orthorhombic ScTa14Si2GeAu in Cmcm / ML-r2SCAN, quasi-harmonic to first order / mean linear thermal expansion at 300 K by r2SCAN: 6.7 10⁻⁶/K
orthorhombic CaWO3 in Pnma / ML-r2SCAN, quasi-harmonic to first order / mean linear thermal expansion at 300 K by r2SCAN: 6.8 10⁻⁶/K
cubic Ir2Zr6Zn3Si2 in P-43m / ML-r2SCAN, quasi-harmonic to first order / mean linear thermal expansion at 300 K by r2SCAN: 8.9 10⁻⁶/K
triclinic P5O9 in P-1 / ML-r2SCAN, quasi-harmonic to first order / mean linear thermal expansion at 300 K by r2SCAN: 15.3 10⁻⁶/K
tetragonal Sc3V4Ga3Mo3Ir3 in P4/mmm / ML-r2SCAN, quasi-harmonic to first order / mean linear thermal expansion at 300 K by r2SCAN: 8.1 10⁻⁶/K
monoclinic SrGeSe2 in Pm / ML-r2SCAN+rVV10, quasi-harmonic to first order / mean linear thermal expansion at 300 K by r2SCAN: 12.3 10⁻⁶/K
cubic Sc6Al16P7 in Fm-3m / ML-r2SCAN, quasi-harmonic to first order / mean linear thermal expansion at 300 K by r2SCAN: 12.6 10⁻⁶/K
Ac2CoCrO6 in P21/c / ML-r2SCAN+U / mean linear thermal expansion at 300 K: 8.6 ppm/K
HfMgSc2Si9Pt2 in Cmmm / ML-r2SCAN, quasi-harmonic to first order / mean linear thermal expansion at 300 K by r2SCAN: 10.3 10⁻⁶/K
monoclinic LaZn3Ga2 in C2/m / ML-r2SCAN, quasi-harmonic to first order / mean linear thermal expansion at 300 K by r2SCAN: 16.7 10⁻⁶/K
orthorhombic BaPd in Pnma / ML-r²SCAN / mean linear thermal expansion at 300 K: 16.4 ppm/K
monoclinic MgBa7O8 in Cm / ML-r²SCAN / mean linear thermal expansion at 300 K: 14.2 ppm/K
cubic NbZr7N8 in Fm-3m / ML-r²SCAN / mean linear thermal expansion at 300 K: 7.1 ppm/K
AlGa3AuSe3S2 in P21/m / ML-r2SCAN+rVV10 / mean linear thermal expansion at 300 K: 9.9 ppm/K
tetragonal GaSi14Ni7Pd2Au3 in I4/mmm / ML-r²SCAN / mean linear thermal expansion at 300 K: 10.7 ppm/K
triclinic HoGa31O48 in P1 / ML-r2SCAN, quasi-harmonic to first order / mean linear thermal expansion at 300 K by r2SCAN: 6.3 10⁻⁶/K
orthorhombic Mg3Nb3Mo4B20 in Imm2 / ML-r2SCAN, quasi-harmonic to first order / mean linear thermal expansion at 300 K by r2SCAN: 5.8 10⁻⁶/K
SrMnWO6 in P2/c / ML-r2SCAN, quasi-harmonic to first order / mean linear thermal expansion at 300 K by r2SCAN: 6.2 10⁻⁶/K
scheelite-type hafnium germanate / ML-r2SCAN, quasi-harmonic to first order / mean linear thermal expansion at 300 K by r2SCAN: 4.7 10⁻⁶/K
MgHfMn2 in Cm / ML-r2SCAN, quasi-harmonic to first order / mean linear thermal expansion at 300 K by r2SCAN: 13.3 10⁻⁶/K
rhombohedral Mg3SiO5 in R3m / ML-r2SCAN, quasi-harmonic to first order / mean linear thermal expansion at 300 K by r2SCAN: 7.7 10⁻⁶/K
trigonal LaTiAl3TeO11 in P312 / ML-r2SCAN, quasi-harmonic to first order / mean linear thermal expansion at 300 K by r2SCAN: 4.2 10⁻⁶/K
orthorhombic Ag3GaSiO5 in Pna2_1 / ML-r²SCAN / mean linear thermal expansion at 300 K: 8.7 ppm/K
orthorhombic BaMgZnO3 in Cmcm / ML-r²SCAN / mean linear thermal expansion at 300 K: 13.2 ppm/K
monoclinic SnNF in P2_1/c / ML-r2SCAN, quasi-harmonic to first order / mean linear thermal expansion at 300 K by r2SCAN: 14.0 10⁻⁶/K
orthorhombic La4Hf4Zn35Cu5 in Pmmm / ML-r2SCAN, quasi-harmonic to first order / mean linear thermal expansion at 300 K by r2SCAN: 16.0 10⁻⁶/K
tetragonal SrCoRhTe2 in I-4m2 / ML-r2SCAN, quasi-harmonic to first order / mean linear thermal expansion at 300 K by r2SCAN: 17.2 10⁻⁶/K
tetragonal Y5Ru4Sn in P4/mmm / ML-r²SCAN / mean linear thermal expansion at 300 K: 9.4 ppm/K
LaCe2As3O9 in P3m1 / ML-r²SCAN / mean linear thermal expansion at 300 K: 8.6 ppm/K
TbCu3Te3 in R-3 / ML-r2SCAN+rVV10, quasi-harmonic to first order / mean linear thermal expansion at 300 K by r2SCAN: 16.6 10⁻⁶/K
hexagonal ZnNb3B8 in P6/mmm / ML-r2SCAN, quasi-harmonic to first order / mean linear thermal expansion at 300 K by r2SCAN: 7.2 10⁻⁶/K
cubic Ba2GeO3 in P2_13 / ML-r2SCAN, quasi-harmonic to first order / mean linear thermal expansion at 300 K by r2SCAN: 15.0 10⁻⁶/K